ML-DFT-r2SCAN predicts that Ba7Ca5 (C2/m) has an estimated bandgap of 0.00 eV.
ML-DFT-r2SCAN predicts that a crystalline In electrode on Al2O3, with 7 interfacial O atoms per nm² (remark: a learned potential made the glass) has a rigid work of separation of 2.61 J m-2.